# Machine-learning estimates for possibly hypothetical materials (not first-principles results)

K3Sb in P63/mmc, Sb vacancy / ML-DD-RSH-CAM (remark: further charges may be stable) / transition level above valence band (+1/0): 1.31 eV
KCr2As2S4 in P-3m1, K vacancy / ML-r2SCAN+rVV10 with HSE06 band edges (remark: further charges may be stable) / transition level above valence band (+1/0): 0.06 eV
neodymium oxychloride in P4/nmm, Zr-on-Nd substitution / ML-HSE06 (remark: further charges may be stable; 4f levels left out) / transition level above valence band (+1/0): 4.59 eV
copper indium sulfide in I-42d, Ca-on-Cu substitution / ML-r2SCAN with HSE06 band edges (remark: further charges may be stable) / transition level above valence band (+1/0): 1.17 eV
Au3NbTe4 in P-43m, interstitial Nb / ML-r2SCAN+rVV10 with HSE06 band edges (remark: further charges may be stable) / transition level above valence band (+1/0): 0.90 eV
BaSe3 in P-421m, Cl on Se's site / ML-HSE06 (remark: further charges may be stable) / transition level above valence band (+1/0): 0.71 eV
Be3OS2 in Immm, Al on Be's site / ML-HSE06 (remark: further charges may be stable) / transition level above valence band (+1/0): 3.61 eV
BiSb3O9 in P21/m, C-on-Sb substitution / ML-HSE06 (remark: further charges may be stable) / transition level above valence band (+1/0): 0.93 eV
Sc2(CS2)3 in P-1, Pd-on-Sc substitution / ML-r2SCAN with HSE06 band edges (remark: further charges may be stable) / transition level above valence band (+1/0): 0.58 eV
SrPbS4 in P4/nbm, S vacancy / ML-r2SCAN+rVV10 with HSE06 band edges (remark: further charges may be stable) / transition level above valence band (+1/0): 0.02 eV
CdSbP in C2, O on P's site / ML-HSE06 (remark: further charges may be stable) / transition level above valence band (+1/0): 0.70 eV
Ag2ZnAl2S5 in Cm, H interstitial / ML-r2SCAN with HSE06 band edges (remark: further charges may be stable) / transition level above valence band (+1/0): 1.43 eV
C14H13N3O2S in P-1, interstitial H / ML-HSE06 (remark: further charges may be stable) / transition level above valence band (+1/0): 1.63 eV
InHf3N5 in Cm, C-on-N substitution / ML-HSE06 (remark: further charges may be stable) / transition level above valence band (+1/0): 0.37 eV
B2TeS2 in P1, interstitial S / ML-HSE06 (remark: further charges may be stable) / transition level above valence band (+1/0): 0.21 eV
Cu2PbSnS4 in I-42m, Sn on the Cu site / ML-HSE06 (remark: further charges may be stable) / transition level above valence band (+1/0): 1.21 eV
CuAlGeS4 in I-4, Cr-on-Cu substitution / ML-r2SCAN with HSE06 band edges (remark: further charges may be stable) / transition level above valence band (+1/0): 1.46 eV
barium disulfide in C2/c, As-on-S substitution / ML-DD-RSH-CAM (remark: further charges may be stable) / transition level above valence band (+1/0): 1.13 eV
LuBiO3 in Pnma, Zr-on-Lu substitution / ML-r2SCAN with HSE06 band edges (remark: further charges may be stable) / transition level above valence band (+1/0): 3.02 eV
La2TiO5 in Cmcm, Co-on-Ti substitution / ML-DD-RSH-CAM (remark: further charges may be stable) / transition level above valence band (+1/0): 1.41 eV
AgCuCdSiSe4 in I-4, Pm-on-Cd substitution / ML-HSE06 (remark: further charges may be stable; 4f levels left out) / transition level above valence band (+1/0): 1.36 eV
ZrS2 in R-3m, V on S's site / ML-r2SCAN+rVV10 with HSE06 band edges (remark: further charges may be stable) / transition level above valence band (+1/0): 1.16 eV
Ti3SiO8 in I-42m, Ti vacancy / ML-HSE06 (remark: further charges may be stable) / transition level above valence band (+1/0): 1.36 eV
AgHgVO4 in Fdd2, Hg vacancy / ML-r2SCAN with HSE06 band edges (remark: further charges may be stable) / transition level above valence band (+1/0): 0.47 eV
ordered InAs0.5P0.5 in P-4m2, O-on-P substitution / ML-DD-RSH-CAM (remark: further charges may be stable) / transition level above valence band (+1/0): 0.88 eV
C8H9N5O2S in P-1, Sr-on-H substitution / ML-HSE06 (remark: further charges may be stable) / transition level above valence band (+1/0): 2.40 eV
ordered Mg0.5Zn0.5O in Pmc21, Li-on-Mg substitution / ML-HSE06 (remark: further charges may be stable) / transition level above valence band (+1/0): 0.30 eV
SZO in P31m, O vacancy / ML-r2SCAN with HSE06 band edges (remark: further charges may be stable) / transition level above valence band (+1/0): 4.43 eV
silver(I) oxide in Pn-3m, Sr-on-Ag substitution / ML-r2SCAN with HSE06 band edges (remark: further charges may be stable) / transition level above valence band (+1/0): 1.00 eV
ordered SrZn0.5Hg0.5Te0.5Se1.5 in P3m1, interstitial Se / ML-r2SCAN+rVV10 with HSE06 band edges (remark: further charges may be stable) / transition level above valence band (+1/0): 0.13 eV
Sr4Sb2O in I4/mmm, O vacancy / ML-DD-RSH-CAM (remark: further charges may be stable) / transition level above valence band (+1/0): 1.45 eV